formula	space group	case	method	remark	IP [eV]
(001)-oriented NbAgCs₂S₄ surface	Fddd, no. 70	from the bulk band edges	ML-r2SCAN+rVV10	-	4.84
C14H8AgP5	C2/c	(101) surface, from the bulk band edges	ML-HSE06	-	5.57
(116)-oriented Ga₂CuNSe₂ surface	I4̄m2, no. 119	from the bulk band edges	ML-HSE06	-	5.46
(111̄)-oriented TiZr₂NaF₁₁ surface	C2/m, no. 12	from the bulk band edges	ML-r2SCAN+U	-	4.07
(221)-oriented InSm₃Te₆ surface	Cmc2₁, no. 36	from the bulk band edges	ML-HSE06	4f levels left out	5.42
(100)-oriented ZnHgPO₄ surface	P2₁, no. 4	from the bulk band edges	ML-r2SCAN	-	7.18
(101)-oriented SnMgTl₂Te₄ surface	I4̄2m, no. 121	from the bulk band edges	ML-r2SCAN+rVV10	-	4.73
(101̄)-oriented CrScY₂Te₆ surface	P2₁/c, no. 14	from the bulk band edges	ML-HSE06	-	5.10
(011̄2)-oriented LaYB₂O₆ surface	R3̄, no. 148	from the bulk band edges	ML-HSE06	-	7.90
(101̄1)-oriented YNaSe₂ surface	R3̄m, no. 166	from the bulk band edges	ML-HSE06	-	5.48
(010)-oriented Zn₅Te₄O surface	Imm2, no. 44	from the bulk band edges	ML-HSE06	-	5.47
(401̄)-oriented Cs₂PtC₂H₂ surface	C2/m, no. 12	from the bulk band edges	ML-r2SCAN	-	3.19
(101̄)-oriented GaBa₂O₃ surface	C2/m, no. 12	from the bulk band edges	ML-r2SCAN	-	2.89
(213̄1)-oriented BiAlB₂O₆ surface	R3̄, no. 148	from the bulk band edges	ML-r2SCAN	-	7.01
(101̄1)-oriented CoLaO₃ surface	R3̄c, no. 167	from the bulk band edges	ML-HSE06	-	5.41
(100)-oriented YTl₂BS₄ surface	P2₁/c, no. 14	from the bulk band edges	ML-HSE06	-	5.27
(111)-oriented fluorite-type PbF₂ surface	-	from the bulk band edges	ML-HSE06	-	7.56
(101̄2)-oriented ScYH₆ surface	P3̄c1, no. 165	from the bulk band edges	ML-HSE06	-	5.04
SrNiO2(O2)	P-1	(001) surface, from the bulk band edges	ML-r2SCAN	-	5.02
(103)-oriented Cu₂BaTe₂ surface	I4/mmm, no. 139	from the bulk band edges	ML-r2SCAN	-	3.86
Tm2Si9B36C	Cm	(001) surface, from the bulk band edges	ML-r2SCAN	4f levels left out	5.20
(010)-oriented Al₂ScSr₂Ge₂BO₁₂ surface	P1̄, no. 2	from the bulk band edges	ML-HSE06	-	7.57
(110)-oriented FeAg₂GeSe₄ surface	Pmn2₁, no. 31	from the bulk band edges	ML-r2SCAN+rVV10	-	5.26
NaHF2	I4/mcm	(100) surface, from the bulk band edges	ML-HSE06	-	10.32